Calculated results with some random noise added

## ZrO2 in P42/nmc, interstitial Si in the +4 charge state, tetragonal
approximate r2SCAN results
remark: The lowest form's or the saddle's largest moves, in the smaller cell and then in HSE06, add up to over 0.8 Å, so HSE06's value is less sure
rate-limiting migration barrier (in all three dimensions): 2.82 eV

## alpha-quartz SiO2, C_O-N_O pair
approximate HSE06 results
remark: C_O–N_O(+3) may not be converged; the host may rearrange around C_O–N_O(+3)
ε(+3/+1) above the valence band maximum: 1.37 eV

## TiO2 in P42/mnm, Co migration by the interstitial mechanism, rutile, charge +3
approximate HSE06 results
remark: 1 of the search's elastic bands or relaxations gave no result, which could hide a lower path; The test that the top is a first-order saddle didn't settle; At the highest saddle the closed shell isn't the lowest electronic state; If the spin changes on the way, to 2 unpaired electrons, the barrier in r2SCAN could be as low as 1.09 eV; If the spin changes on the way, to 2 unpaired electrons, the barrier in HSE06 could be as low as 0.88 eV; If the spin changes on the way, to 4 unpaired electrons, the barrier in r2SCAN in the smaller cell could be as low as 1.37 eV
energy barrier for diffusion (excluding formation) (along [0 0 1]): 2.42 eV

## monoclinic HfO2, Al on the Hf sublattice as a nearest neighbour of substitutional Sn on the Hf site
approximate HSE06 results
binding energy of the neutral pair: -0.02 eV

## germanium, nearest-neighbor pair of a N atom occupying a Ge site and an As_Ge substitution
approximate HSE06 results
binding energy (Fermi level at mid-gap): 1 eV

## 4H-SiC, nearest-neighbor pair of substitutional F on the C sublattice and Al replacing a Si atom
approximate HSE06 results
energy lowering upon pairing, Al_Si(-1) + F_C(+1) → Al_Si–F_C(0): 1.51 eV

## ZrSiO4 in I41/amd, F on O's site next to a vacancy of Si
approximate HSE06 results
remark: F_O–v_Si(+1) can rearrange into a lower defect; the host may rearrange around F_O–v_Si(+1); F_O–v_Si can rearrange into a lower defect; v_Si(0) can rearrange into a lower defect; the host may rearrange around v_Si(0); v_Si can rearrange into a lower defect
binding energy with the Fermi level at the valence band's top: 1.81 eV

## hexagonal La2O3, N_O substitution next to a Sr_La substitution
approximate HSE06 results
remark: N_O–Sr_La(+6) may not be converged; the host may rearrange around N_O(+7); N_O(+7) may not be converged
complex binding energy for total charge +6: 0.76 eV

## β-Ga2O3, substitutional Hf on the Ga site as a nearest neighbour of a single Cl atom replacing O
approximate HSE06 results
remark: the host may rearrange around Cl_O–Hf_Ga(0); at or just beyond a band edge in HSE06
transition level for +2/0 relative to the VBM: 4.34 eV

## HfZrO4 in Pc, complex of an Al_Hf substitution and a W atom occupying a Hf site, an ordered alloy
approximate HSE06 results
pair binding energy at total charge 0: 0.37 eV

## MgO in Fm-3m, Sn atom at an interstitial site in charge state +4, rock-salt
approximate r2SCAN results
migration barrier (in all three dimensions): 3.24 eV

## zinc-blende SiGe in F-43m, F_i-O_i complex, an ordered alloy
approximate HSE06 results
remark: F_i can rearrange into a lower defect
E_B (neutral): 0.89 eV

## alpha-Al2O3 in R-3c, Mg_Al substitutional defect next to one F atom in place of a host O atom
approximate HSE06 results
binding energy (positive if they attract) (Fermi level at the conduction band's bottom): 0.48 eV

## bixbyite Y2O3, Si on Y's site next to interstitial H
approximate HSE06 results
complex binding energy, Si_Y(+1) + H_i(-1) → Si_Y–H_i(0): 0.28 eV

## c-BN, N vacancy
approximate HSE06 results
remark: v_N can rearrange into a lower defect
transition level below conduction band (+1/0): 0.62 eV

## orthorhombic Si2N2O, nearest-neighbour pair of Al substituting for Si and a vacancy left by a missing O atom
approximate HSE06 results
binding energy (positive if they attract) (Fermi level at mid-gap): 0.17 eV